The following values are all machine-learning estimates of the named functional's results, rather than calculations or measurements. Some random noise has been added.

The table lists the estimated HSE06 binding energy (drop in energy from two distant neutral defects to one neutral pair) for one Cl atom in place of a host N atom adjacent to the Se-on-N substitution in AlN (P63mc) as -0.1 eV.
When the nearest-neighbour pair of one Bi atom in place of a host N atom and a single Si atom replacing Al in AlN is treated with estimated HSE06, the complex binding energy (sum of the two neutral formation energies minus that of the neutral pair) is 0.3 eV.
Method: estimated HSE06; property: pairing energy (isolated neutral defects minus neutral pair, positive if bound); structure: a complex of an extra H atom between lattice sites and a single Pd interstitial at nearest-neighbour separation in α-quartz SiO2; value: about 1.8 eV.
For an interstitial Ta atom as a nearest neighbour of one Zr atom in place of a host Sc atom in Sc2O3 (Ia-3), the neutral binding energy (referenced to the two isolated neutral defects, positive if pairing is favoured) at the estimated HSE06 level of theory is about 0.0 eV.
Note on one Se atom in place of a host O atom immediately neighbouring interstitial S in bixbyite Sc2O3: pair binding energy (energy of the isolated neutral defects minus that of the neutral pair) with estimated HSE06 is 0.1 eV.
System: a defect pair in zinc-blende GaSb with interstitial Ru next to the C-on-Ga substitution; functional: estimated HSE06; binding energy (energy released when two neutral defects form a neutral pair): 2.5 eV.
